Estimates for ideal, clean interfaces

When ErMg(100) (Pm-3m) covered by TiIr3(110) (Pm-3m) is calculated with surrogate r2SCAN+rVV10, the work of separation (WoS) is 4.81 J/m².
We ran surrogate r2SCAN+rVV10 on Sr(10-10) (P6_3/mmc) covered by Ni2Si(001) (Pnma) and found that its work of separation (WoS) is 2.35 J/m².